Neural-network predictions for possibly hypothetical materials:

ML-r2SCAN+rVV10 run on orthorhombic Au3 Ga5 Y2(001) (space group Cmc21, No. 36) finished: γ_surf = 1.34 J m-2
ML-r2SCANh run on Na3VO4 (space group P-1) finished: static εr = 6.50
ML-r²SCAN run on tetragonal Br2 H2 O5 Sr3(001) (space group I4/mmm, No. 139) finished: IP = 6.83 eV
an ML model of a dielectric-dependent hybrid + SOC run on YScO3/Ba0.5Sr0.5Sn0.75Ge0.25O3 on KTaO3(001) (remark: this method failed a lab check) finished: Ec(Ba0.5Sr0.5Sn0.75Ge0.25O3) - Ec(YScO3) = -3.70 eV
ML-r²SCAN run on Cr3Ge in contact with CdS(000-1) finished: specific interface energy γi = 1.24 J m-2
ML-HSE run on orthorhombic Bi6 Ca4 O13 (space group Amm2, No. 38) finished: predicted energy gap = 2.82 eV
ML-r2SCAN on a learned potential's paths run on HgMn4Se5 (space group R3m), Mn migration by the interstitial mechanism, charge: 2, path: the easiest finished: migration barrier Em = 0.77 eV
ML-r²SCAN run on melt-quenched amorphous Al0.6Zr0.26Si0.11P0.03O1.71 (remark: a learned potential made the glass) finished: static relative permittivity εr = 11.0
ML-r²SCAN run on triclinic Co1 Mn3 (space group P-1, No. 2) finished: room-temperature resistivity = 59 μΩ·cm
ML-r2SCAN with HSE06 band edges run on ScCu2Ga in contact with AlGaSb2(001) (remark: this method failed a lab check) finished: electron injection barrier = 0.23 eV
ML-r²SCAN run on orthorhombic Cr1 Ga2 Mn1 Pd4(100) (space group Cmmm, No. 65) finished: γ_surf = 1.42 J m-2
ML-r2SCAN+rVV10 with HSE06 band edges run on ML PbI2 on a Ru(11-20) electrode (remark: this method failed a lab check) finished: electron injection barrier = 0.65 eV
ML-HSE06 + SOC run on MgS0.9375Te0.0625/InP on Si0.625Ge0.375(001) (remark: this method failed a lab check) finished: Ev(MgS0.9375Te0.0625) - Ev(InP) = -1.38 eV
ML-r²SCAN run on trigonal Ca1 O3 Zr1 (space group P-31m, No. 162) finished: high-frequency dielectric constant = 3.72
ML-r2SCAN on a learned potential's paths run on wurtz-stannite Ag2CdSiS4, Ag(i) migration, ion charge: 1, path: the easiest finished: migration barrier Em = 0.17 eV
ML-r²SCAN run on triclinic Ge10 Hf2 O30 Ti3 (space group P-1, No. 2) finished: predicted energy gap = 2.83 eV
ML-r²SCAN run on Ca2SnO4 (space group P-4m2), at 300 K finished: isotopically pure lattice thermal conductivity = 10.2 W/m·K
ML-r²SCAN run on Be3Mo on amorphous HfO2 (remark: a learned potential made the glass; this method failed a lab check) finished: EWF = 3.66 eV
an ML model of a learned potential run on melt-quenched amorphous Si0.46La0.46Ti0.08O1.77 finished: mass density (ρ) = 4.46 g/cm³
ML-r2SCAN+rVV10 with HSE06 band edges run on monolayer GaTe on Cd(0001) (remark: this method failed a lab check) finished: electron injection barrier = 0.36 eV
ML-HSE06+D3 run on orthorhombic O1 Ra1 (space group Cmcm, No. 63) finished: formation enthalpy = -2.39 eV/atom
ML-r2SCAN+rVV10 run on TlBaF5 (space group Pmn21) finished: electron effective mass = 0.73 m0
ML-r²SCAN run on monoclinic Ca6 O1 Pd2 (space group P21/c, No. 14) finished: B0 = 38.0 GPa
ML-r2SCAN+rVV10 and PBEsol+U run on triclinic C17H18O (space group P-1, No. 2) finished: static εr = 3.84